Surrogate-model predictions

ML-HSE06 predicts that Ga occupying one Zn site directly beside the N interstitial in sphalerite (ZnS) (remark: shallow levels aren't counted) has a transition level above valence band (+1/0) of 0.74 eV.
surrogate HSE06 gives Nb at a site normally held by Hf directly beside an extra Cr atom between lattice sites in m-HfO2 (remark: shallow levels aren't counted) a location of ε(+2/+1) above the valence band edge of 3.21 eV.
ML-predicted HSE06 gives the Li_Si-Ni_i complex in silicon (remark: shallow levels aren't counted) a E(+1/0) − E_VBM of 0.15 eV.
estimated HSE06 gives Mn on Ga's site next to interstitial Na in wurtzite GaN (remark: shallow levels aren't counted) a thermodynamic +1/0 level above the valence band of 1.14 eV.